Crystal	Symmetry	Method	Refractive index at long wavelengths
Rb3Mn2Br3Cl4	Immm	ML-r2SCAN+rVV10 shifted to the HSE06 gap	1.7
C13H11N3As2	P-1	ML-r2SCAN+rVV10 shifted to the HSE06 gap	1.9
NaInFe2Cl8	C2/m	ML-r2SCAN+U+rVV10 shifted to the HSE06 gap	1.8
CsBS2	P21	ML-r2SCAN+rVV10 shifted to the HSE06 gap	1.9